crystal  space group  case  theory  remark  result
Ge-Zn-Ti-O glass (cation ratio Ge:Zn:Ti = 65:18:17)  -  -  ML-r2SCAN+rVV10  a learned potential made the glass  per-atom formation energy -2.0 eV/atom
Os(0001)–N-terminated Ta<sub>2</sub>N(11−21) interface  -  -  ML-r2SCAN+rVV10  this method failed a lab check  ideal work of separation 3.5 J m-2
nickel-boron-phosphorus glass (54 at.% Ni, 16 at.% B and 30 at.% P)  -  -  ML-r²SCAN  a learned potential made the glass  per-atom formation energy -0.2 eV/atom
monoclinic C3 Ge3 Ti4 V2  C2/c, no. 15  (010)-oriented surface  ML-GGA-PBEsol  -  vacuum work function 4.0 eV
Ir(001)–BaF<sub>2</sub>(110) interface  -  -  ML-r2SCAN+rVV10  this method failed a lab check  ideal work of separation 0.6 J m-2
monoclinic Al1 Br1 Cl4 Pb1  C2/m, no. 12  -  ML-HSE  -  ε<sub>inf</sub> 3.1
hexagonal Bi3 Co6 Pt1 Sm3  P-6m2, no. 187  -  ML-r²SCAN  -  r2SCAN plasma frequency 1.9 eV
amorphous Fe38B37Mg25 oxide  -  -  ML-r2SCAN+rVV10  a learned potential made the glass  per-atom formation energy -2.5 eV/atom
triclinic As1 Br2 Re4 S8  P-1, no. 2  -  ML-r2SCAN+rVV10  -  m<sub>h</sub> 3.0 m_e
β-Al<sub>0.5</sub>In<sub>0.5</sub>GaO<sub>3</sub>/β-Al<sub>0.5</sub>In<sub>0.25</sub>Ga<sub>1.25</sub>O<sub>3</sub> heterostructure, (010) orientation, at the in-plane lattice constant of β-Al<sub>0.5</sub>Ga<sub>1.5</sub>O<sub>3</sub>  -  -  an ML model of a dielectric-dependent hybrid with spin–orbit coupling  this method failed a lab check  conduction band step from β-Al<sub>0.5</sub>In<sub>0.5</sub>GaO<sub>3</sub> to β-Al<sub>0.5</sub>In<sub>0.25</sub>Ga<sub>1.25</sub>O<sub>3</sub> 0.4 eV
monoclinic C4 Hf1 N4 Ta1 V8  Cm, no. 8  -  ML-r²SCAN  -  formation energy -1.0 eV/atom
monoclinic Ag1 Al1 Mg1 Te3  Cm, no. 8  -  ML-r2SCAN+rVV10  -  modulus of rigidity 14 GPa